Please note that all values here are machine-learned estimates of the indicated method's results, not actual calculations or measurements. Some random noise has been added.

Modelling the O_i–Mn_B pair in zinc-blende BAs with ML-HSE06 hybrid DFT, one finds that the E_bind for neutral pair from neutral constituents (isolated defects minus complex) is 0.9 eV.
For indium on a host lattice site at an interface site in the potassium/silicon(111) stack (remark: an idealized interface), the segregation energy (energy change on moving the dopant from inside the semiconductor to its most stable interface site) at the ML-r2SCAN meta-GGA level of theory is -1.25 eV.
For reference, the ML-r2SCAN meta-GGA work of separation (relaxed, with the impurity staying on whichever surface gives the lower energy) for the ruthenium(0001)-on-BaO-ended barium zirconate (001) (cubic perovskite type) interface carrying hydrogen at an areal density of 3.8 nm^-2 (remark: not checked against measurements) is 0.6 J/m^2.
For reference, the ML-HSE06 hybrid DFT total binding energy (neutral cluster relative to all its separate neutral parts, positive if bound) for a vacant site bordered by one In and three Ga in substitutional positions in Ge is about 3.3 eV.
Note that the ML-HSE06 hybrid DFT binding energy Eb for neutral pair from neutral constituents (positive = bound) for a complex of Bi substituting for O and Cl substituting for O in A-La₂O₃ is 2.2 eV.
For a system consisting of a tin–nitrogen defect pair (Sn(Si)–N(i)) in zinc-blende SiGe (an ordered alloy), the ML-HSE06 hybrid DFT pairing energy (energy cost of separating the pair) for neutral pair from neutral constituents is about 0.3 eV.
Question: For vanadium on Ge's site next to interstitial N in zinc-blende SiGe (F-43m, an ordered alloy), what is the binding energy (positive if they attract) (between neutral defects) in ML-HSE06 hybrid DFT? Answer: 3.4 eV.
At the ML-HSE06 hybrid DFT level, the binding energy (positive if they attract) (between neutral defects) for Mn on Si's site next to Mo on Si's site in diamond cubic Si (Fd-3m) is 1.9 eV.
ML-HSE06 hybrid DFT | the silver–gold complex (Ag(i)–Au(i)) in zinc-blende GaSb | binding energy of the complex (energy cost of separating the pair) for neutral pair from neutral constituents | 0.87 eV
Method: ML-HSE06 hybrid DFT; property: binding energy of the complex for neutral pair from neutral constituents (positive means attraction); structure: a pair made of the Ru interstitial and substitutional Bi in diamond cubic elemental silicon (Fd-3m); value: 0.35 eV.
The interfacial work of separation (both surfaces relaxed, impurity retained by the one that binds it more strongly) for the gold(111)-on-zirconia(001) (baddeleyite structure) interface carrying 8.7 atoms of boron per square nanometre (remark: not checked against measurements), according to ML-r2SCAN meta-GGA, is 1.0 J/m^2.
